Surrogate-model predictions

{"compound": "Sc2O3", "space_group": "Ia-3", "system": "As migration by the interstitial mechanism, bixbyite, charge +1", "method": "ML-HSE06", "migration barrier [eV]": 1.5}
{"compound": "ZnSe", "system": "vacancy-assisted diffusion of substitutional molybdenum on zinc sites, 1- charge state", "method": "surrogate r2SCAN", "migration barrier [eV]": 1.7}
{"compound": "rutile TiO2", "space_group": "P4_2/mnm, No. 136", "system": "As(i) migration, 3+ charge state", "method": "ML-predicted r2SCAN", "migration barrier [eV]": 1.38}
{"compound": "bixbyite In2O3", "space_group": "Ia-3, No. 206", "system": "vacancy-assisted diffusion of substitutional chlorine on oxygen sites, 1+ charge state", "method": "ML-estimated r2SCAN", "migration barrier [eV]": 2.62}
{"compound": "corundum Al2O3", "space_group": "R-3c, No. 167", "system": "W(i) migration, 6+ charge state", "method": "estimated r2SCAN", "migration barrier [eV]": 4.76}
{"compound": "tetragonal SnO", "space_group": "P4/nmm, No. 129", "system": "Cu(i) migration, 2+ charge state", "method": "surrogate HSE06", "migration barrier [eV]": 0.62}
{"compound": "wurtzite BeO", "space_group": "P6_3mc, No. 186", "system": "W(i) migration, 1+ charge state", "method": "surrogate HSE06", "migration barrier [eV]": 2.2}
{"compound": "ZnO", "system": "vacancy-assisted diffusion of substitutional niobium on zinc sites, neutral charge state", "method": "estimated r2SCAN", "migration barrier [eV]": 1.48}
{"compound": "WSe2", "space_group": "P63/mmc", "system": "Pd migration by the interstitial mechanism, bulk 2H, charge +2", "method": "ML-predicted r2SCAN", "migration barrier [eV]": 1.14}
{"compound": "ZnS", "space_group": "F-43m", "system": "Zr migration by the interstitial mechanism, zinc-blende, charge 0", "method": "estimated r2SCAN", "migration barrier [eV]": 1.16}
{"compound": "Ni", "system": "vacancy-assisted diffusion of substitutional sulfur on nickel sites", "method": "estimated r2SCAN", "migration barrier [eV]": 1.12}
{"compound": "tetragonal SrTiO3", "space_group": "I4/mcm, No. 140", "system": "Al(i) migration, 1+ charge state", "method": "surrogate HSE06", "migration barrier [eV]": 1.24}
{"compound": "ZnTe", "system": "vacancy-assisted diffusion of substitutional molybdenum on zinc sites, neutral charge state", "method": "ML-estimated r2SCAN", "migration barrier [eV]": 1.64}
{"compound": "AlAs", "system": "Sn(i) migration, 2+ charge state", "method": "surrogate HSE06", "migration barrier [eV]": 1.41}
{"compound": "3C-SiC", "space_group": "F-43m, No. 216", "system": "interstitial vanadium diffusion, 2+ charge state", "method": "estimated r2SCAN", "migration barrier [eV]": 2.87}
{"compound": "polar orthorhombic HfO2", "space_group": "Pca2_1, No. 29", "system": "In(i) migration, 1+ charge state", "method": "ML-estimated r2SCAN", "migration barrier [eV]": 1.66}
{"compound": "hexagonal La2O3", "space_group": "P-3m1, No. 164", "system": "vacancy-assisted diffusion of substitutional carbon on oxygen sites, 2- charge state", "method": "ML-HSE06", "migration barrier [eV]": 2.28}
{"compound": "orthorhombic NiSi", "space_group": "Pnma, No. 62", "system": "vacancy-assisted diffusion of substitutional cobalt on silicon sites", "method": "estimated r2SCAN", "migration barrier [eV]": 1.64}
{"compound": "AlN", "system": "As(i) migration, 3+ charge state", "method": "ML-r2SCAN", "migration barrier [eV]": 1.58}
{"compound": "garnet Y3Al5O12", "space_group": "Ia-3d, No. 230", "system": "vacancy-assisted diffusion of substitutional sulfur on oxygen sites, 2+ charge state", "method": "ML-estimated r2SCAN", "migration barrier [eV]": 1.9}
{"compound": "Si", "space_group": "Fd-3m", "system": "Al migration by the interstitial mechanism, diamond-cubic, charge +3", "method": "ML-HSE06", "migration barrier [eV]": 1.04}
{"compound": "MgO", "space_group": "Fm-3m", "system": "Ga migration by the interstitial mechanism, rock-salt, charge -1", "method": "surrogate HSE06", "migration barrier [eV]": 0.81}
{"compound": "rock-salt TaC", "space_group": "Fm-3m, No. 225", "system": "vacancy-assisted diffusion of substitutional zinc on tantalum sites", "method": "ML-estimated r2SCAN", "migration barrier [eV]": 4.33}
{"compound": "GaSb", "system": "Zr(i) migration, 2+ charge state", "method": "ML-predicted r2SCAN", "migration barrier [eV]": 1.52}